ML estimates for known or invented materials (not simulated directly)

rhombohedral Sr3SeF3 (R-3, No. 148) was studied in ML-r2SCAN+rVV10 (remark: without LO-TO splitting), where its top optical phonon equals 278 cm-1.
amorphous Si60Y26Hf14 oxide was studied in ML-r2SCAN+rVV10 (remark: a learned potential made the glass), where its Young's modulus equals 86 GPa.
Y4TiSb5 (Pmma) was studied in ML-hybrid DFT (HSE06), where its predicted band gap equals 0.0 eV.
Within ML-DFT (r2SCAN), triclinic sodium magnesium tungsten oxide Na2MgW2O8 (P-1, No. 2) is found to have a hole mass of 6 m_e.